Surrogate-model predictions

Pnma PtSi(101) on Fm-3m Co(111) | ML-r2SCAN+rVV10 | interface separation energy 3.65 J/m2
P4/mmm TiAlN2(110) [rock salt (100)] on Pm-3m ScAl3(110) | ML-r2SCAN+rVV10 | interface separation energy 1.43 J/m2
I4̄2d CuInS₂(110) covered by P2₁3 RhSi(110) | ML-r2SCAN+rVV10 (remark: this method failed a lab check: work of separation) | interface separation energy 1.19 J/m2
P2₁/c As₂Se₃(010) covered by Pm3̄m LaPb₃(110) | ML-r2SCAN+rVV10 (remark: this method failed a lab check: work of separation) | interface separation energy 0.75 J/m2
P63/mmc Na3Sb(10-10) on P21/m HfSe3(001) | ML-r2SCAN+rVV10 | interface separation energy 0.47 J/m2
Cmcm TiSi2(010) on I41/a BaWO4(001) | ML-r2SCAN+rVV10 (remark: this method failed a lab check: work of separation) | interface separation energy 1.38 J/m2
Pm3̄m SrZrO₃(100) covered by P4/mmm MnIr(110) | ML-r2SCAN+rVV10 (remark: this method failed a lab check: work of separation) | interface separation energy 1.75 J/m2
P-4m2 AlGaAs2(112) [zincblende (110)] on Pnma SrHfO3(010) | ML-r2SCAN+rVV10 | interface separation energy 0.96 J/m2
Im3̄m V(110) covered by Pm3̄m HoHg(110) | ML-r2SCAN+rVV10 | interface separation energy 3.05 J/m2
Pnma GdGaO₃(100) covered by Cmcm ScSi(111) | ML-r2SCAN+rVV10 (remark: this method failed a lab check: work of separation) | interface separation energy 1.54 J/m2
R3̄m RbTmO₂(101̄4) covered by P6₃/mmc La(0001) | ML-r2SCAN+rVV10 (remark: this method failed a lab check: work of separation) | interface separation energy 1.32 J/m2
Pm3̄n V₃Sn(100) covered by I4/mmm Pt₂Si(101) | ML-r2SCAN+rVV10 | interface separation energy 3.37 J/m2
P4̄m2 AlInAs₂(112) [zincblende (110)] covered by Imm2 Cu₂SnTe₃(010) | ML-r2SCAN+rVV10 (remark: this method failed a lab check: work of separation) | interface separation energy 1.11 J/m2
C2/m NbSb₂(201̄) covered by Fm3̄m HfC(100) | ML-r2SCAN+rVV10 | interface separation energy 1.14 J/m2
I4/mmm VNi3(112) on P63/mmc MgMoN2(0001) | ML-r2SCAN+rVV10 (remark: this method failed a lab check: work of separation) | interface separation energy 2.6 J/m2
P6₃mc ZnO(101̄0) covered by Fm3̄m Pt(111) | ML-r2SCAN+rVV10 (remark: this method failed a lab check: work of separation) | interface separation energy 1.76 J/m2
P6₃/mmc MoTe₂(0001) covered by Pm3̄m FeRh(110) | ML-r2SCAN+rVV10 (remark: this method failed a lab check: work of separation) | interface separation energy 1.17 J/m2
Cmcm KCuO₂(010) covered by I4₁/a SrMoO₄(001) | ML-r2SCAN+rVV10 | interface separation energy 0.21 J/m2
F4̄3m GaSb(100) covered by P4/nmm SrHBr(001) | ML-r2SCAN+rVV10 | interface separation energy 0.44 J/m2
Pm-3m ScAl3(111) on Pm-3n W(100) | ML-r2SCAN+rVV10 | interface separation energy 4.2 J/m2
Fm3̄m Pb(111) covered by Pm3̄m NbO(100) | ML-r2SCAN+rVV10 | interface separation energy 2.1 J/m2
C2/c Ta₂O₅(100) covered by F4̄3m NiMnSb(111) | ML-r2SCAN+rVV10 (remark: this method failed a lab check: work of separation) | interface separation energy 1.65 J/m2
I4̄2d AgAlSe₂(101) covered by Fm3̄m Au(110) | ML-r2SCAN+rVV10 (remark: this method failed a lab check: work of separation) | interface separation energy 1.14 J/m2
Pnma Rb₂ZnCl₄(010) covered by P2/c InTaO₄(110) | ML-r2SCAN+rVV10 | interface separation energy 0.48 J/m2
F4̄3m NiMnSb(110) covered by P4̄2₁c Pd₄Se(100) | ML-r2SCAN+rVV10 | interface separation energy 3.21 J/m2
P4₂/mnm IrO₂(110) covered by Fm3̄m PtSn₂(110) | ML-r2SCAN+rVV10 | interface separation energy 1.91 J/m2
Pm3̄m LaPd₃(100) covered by Fm3̄m ThN(100) | ML-r2SCAN+rVV10 | interface separation energy 3.01 J/m2
Al(001) on ZrO2(210) (polar orthorhombic hafnia structure) | ML-r2SCAN+rVV10 (remark: this method failed a lab check: a work of adhesion's change between two substrates) | work of interfacial separation per unit area 1.24 J/m2
I4/mcm RbN₃(001) covered by Ima2 Ba₂In₂O₅(100) | ML-r2SCAN+rVV10 | interface separation energy 1.32 J/m2
I4/m Ba₂CaWO₆(112) covered by F4̄3m GaAs(110) | ML-r2SCAN+rVV10 | interface separation energy 0.95 J/m2
Cc Ga₂Se₃(010) covered by Fm3̄m KF(100) | ML-r2SCAN+rVV10 | interface separation energy 0.41 J/m2
P4/nmm SnO(001) covered by R32 Ni₃S₂(101̄1) | ML-r2SCAN+rVV10 (remark: this method failed a lab check: work of separation) | interface separation energy 0.58 J/m2